crystal & space group & theory & result \\
\hline
YSCl & Pmmn & ML-r2SCAN+rVV10 & predicted band gap 3.22 eV \\
triclinic Ba14Sr2As8Se7S & P-1, #2 & ML-r2SCAN meta-GGA & average electron effective mass 0.93 mₑ \\